Machine-learning estimates, not calculations

| crystal | space group | system | theory | remark | result |
|---|---|---|---|---|---|
| beta-Si3N4 | - | one Na atom in an interstitial position immediately neighbouring the Nb-on-Si substitution | ML-predicted HSE06 | - | binding energy of the neutral pair 2.28 eV |
| baddeleyite (ZrO2) | - | nearest-neighbour pair of O at an interstitial site and Al substituting for Zr | ML-estimated HSE06 | - | binding energy (positive if they attract) (Al_Zr(-1) + O_i(-2) → Al_Zr–O_i(-3)) 0.05 eV |
| HfZrO4 | Pc | nearest-neighbour pair of interstitial Fe and a vacant Hf site, an ordered alloy | estimated HSE06 | - | fixed-charge binding energy for v_Hf(-1) + Fe_i(+3) → v_Hf–Fe_i(+2) 3.56 eV |
| C | Fd-3m | vanadium (V, which isn't a vacancy) on C's site next to interstitial vanadium (V, which isn't a vacancy) | ML-predicted HSE06 | - | pair binding energy (positive if bound) for EF at the VBM -0.28 eV |
| SiC | - | Nb interstitial carrying total charge +5, 3C | estimated r2SCAN | - | migration enthalpy 3.49 eV |
| rock-salt MgO | - | Li_Mg-S_O complex | ML-HSE06 | shallow levels aren't counted | ε(+5/+3) referenced to the valence band edge 0.25 eV |
| silicon | - | nearest-neighbour configuration of Na at an interstitial site and interstitial C | surrogate HSE06 | - | binding energy for E_F pinned at the valence band's top 0.31 eV |
| α-Al2O3 | R-3c | Be at an Al site paired with Cl replacing an O atom | ML-HSE06 | - | binding energy (positive if they attract) (Be_Al(-1) + Cl_O(+1) → Be_Al–Cl_O(0)) 1.54 eV |
| cubic Y2O3 | - | Cu interstitial paired with an O_i interstitial | surrogate HSE06 | shallow levels aren't counted | thermodynamic charge transition level (+3/+2) from the valence band 0.5 eV |
| InGaZnO4 | P2/m | Re on Zn's site next to interstitial vanadium (V, which isn't a vacancy), an ordered alloy | ML-predicted HSE06 | shallow levels aren't counted | charge-state transition level (+5/+4) referenced to the VBM 1.14 eV |
| cubic Sc2O3 | Ia-3 | C on O's site next to Ga on O's site | surrogate HSE06 | shallow levels aren't counted | ε(+3/+1) above the valence band maximum 2.71 eV |
| monoclinic HfO2 | - | B_Hf substitution next to an O interstitial | ML-estimated HSE06 | shallow levels aren't counted | thermodynamic +1/0 level above the valence band 1.32 eV |
| rhombohedral LaAlO3 | - | V_La-V_La complex | surrogate HSE06 | - | binding energy, neutral complex from neutral partners 1.4 eV |
| 2H-MoS2 | P63/mmc | Ta at a site normally held by Mo and W at a site normally held by Mo side by side | ML-HSE06 | - | complex binding energy for total charge -1 -0.13 eV |
| zinc-blende GaP | - | Co_int, q = 0 | ML-r2SCAN | - | diffusion barrier 0.44 eV |
| wurtzite AlN | P63mc | beryllium replacing an aluminum atom paired with a Be_i interstitial | ML-predicted HSE06 | shallow levels aren't counted | location of ε(+1/-1) above the valence band edge 4.71 eV |
| CuAu-I ordered InGaAs2 | - | nearest-neighbor pair of a chlorine atom at an interstitial site and a tin atom occupying an indium site, an ordered alloy | estimated HSE06 | shallow levels aren't counted | E(+2/0) − E_VBM 0.1 eV |
| β-Ga2O3 | - | Fe in place of one Ga atom next to Mo at a Ga site | ML-HSE06 | - | binding energy (positive if they attract) (Fe_Ga(0) + Mo_Ga(+2) → Fe_Ga–Mo_Ga(+2)) 0.09 eV |
| rutile SnO2 | - | complex of La at a Sn site and a Li_Sn substitution | ML-HSE06 | - | reaction energy gain for La_Sn(0) + Li_Sn(+1) → La_Sn–Li_Sn(+1) 2.21 eV |
| bulk 2H-WS2 | - | Se_S-Li_i complex | ML-estimated HSE06 | - | binding energy of the pair in charge state +1 -0.09 eV |
| wurtzite BeO | - | Br_i(+1) | ML-r2SCAN | - | hopping barrier for long-range diffusion 1.67 eV |
| germanium | - | single F atom replacing Ge next to substitutional C on the Ge site | ML-predicted HSE06 | shallow levels aren't counted | thermodynamic charge transition level (-2/-3) from the valence band 0.75 eV |
| rutile TiO2 | P42/mnm | interstitial Co beside Se substituting for O | estimated HSE06 | shallow levels aren't counted | ε(+1/0) referenced to the valence band edge 3.05 eV |
| tetragonal ZrSiO4 | I41/amd | vanadium interstitial migration, zircon-type, q=+2 | surrogate r²SCAN | - | migration barrier 0.94 eV |